AlMo4Se8 (F-43m) by ML-DFT-r2SCAN -> electron effective mass 10.0 mₑ
Ca2ZnAs2 (P1) by ML-r2SCAN+rVV10 -> electron effective mass 0.46 mₑ
Na6Zn2HgGe3S12 (C2/c) by ML-DFT-r2SCAN -> electron effective mass 0.45 mₑ
Ba8Ca2AlInO13 (P-1) by ML-DFT-r2SCAN -> electron effective mass 0.69 mₑ